Surrogate-model predictions

formula  symmetry  system  method  result
fluorite CaF2  -  0 state of Ge_int  ML-estimated r2SCAN  long-range migration barrier 0.76 eV
orthorhombic NiSi  -  Mg_Si with a neighbouring V_Si  ML-r2SCAN  kinetic barrier to long-range diffusion 1.95 eV
TiO2  P42/mnm  Mo migration by the interstitial mechanism, rutile, charge +3  surrogate r2SCAN  long-range migration barrier 1.79 eV
SiC  F-43m  Cu interstitial with charge +2, 3C  ML-estimated r2SCAN  migration enthalpy 1.98 eV
InP  -  diffusing He interstitials [0], zinc-blende  estimated HSE06  migration barrier 0.79 eV
Y2O3  Ia-3  As migration by the vacancy mechanism, bixbyite, on O's site, paired with a vacancy of O, charge -1  ML-predicted r2SCAN  kinetic barrier to long-range diffusion 2.98 eV
ZnTe  F-43m  interstitial Ge atoms carrying total charge 0, zinc-blende  estimated r2SCAN  diffusion barrier 0.59 eV
ZrO2  P42/nmc  +2 state of mobile interstitial Ge, tetragonal  estimated r2SCAN  kinetic barrier to long-range diffusion 1.95 eV
AlAs  -  S_As + V_As complex in the -1 charge state, zinc-blende  ML-predicted HSE06  energy barrier for diffusion (excluding formation) 2.65 eV
GaAs  F-43m  Mn migration by the interstitial mechanism, zinc-blende, charge 0  ML-estimated r2SCAN  migration barrier 0.42 eV
Y3Al5O12  Ia-3d  W interstitial carrying total charge +6, garnet  ML-predicted HSE06  migration barrier 1.99 eV
Ge  Fd-3m  interstitial Mg [0], diamond-cubic  estimated r2SCAN  migration barrier 1.1 eV
Si2N2O  -  +2 state of interstitially diffusing S, orthorhombic  ML-r2SCAN  migration barrier 1.01 eV
ZnSe  -  Sc_Zn-V_Zn pair [-1], zinc-blende  surrogate HSE06  rate-limiting migration barrier 1.48 eV
GaP  -  Sn_i carrying total charge +4, zinc-blende  ML-HSE06  migration barrier 2.23 eV
YF3  -  +1 state of As_F–V_F pair, orthorhombic  ML-estimated HSE06  migration energy 1.45 eV
WSe2  P63/mmc  migration of interstitial Ga, bulk 2H, charge -1  ML-r2SCAN  activation energy for migration 1.32 eV
BAs  F-43m  Pt interstitial [0], zinc-blende  ML-predicted HSE06  energy barrier for diffusion (excluding formation) 1.22 eV
Si3N4  P63/m  mobile interstitial Zr in the +4 charge state, β-phase  estimated HSE06  kinetic barrier to long-range diffusion 0.64 eV
C54 TiSi2  -  P on Ti moving with a neighbouring V_Ti  ML-estimated r2SCAN  diffusion barrier 3.48 eV
bixbyite Sc2O3  -  Zr_int in the +4 charge state  ML-HSE06  energy barrier for diffusion (excluding formation) 2.36 eV
In2O3  Ia-3  interstitial Sr diffusion, bixbyite, charge +2  surrogate HSE06  hopping barrier for long-range diffusion 1.59 eV
GaN  P63mc  rhenium migration by the vacancy mechanism, wurtzite, on Ga's site, paired with a vacancy of Ga, charge -1  ML-estimated r2SCAN  migration barrier 2.88 eV
BN  -  interstitial Br atom in charge state -1, zinc-blende  estimated r2SCAN  activation energy for migration 2.77 eV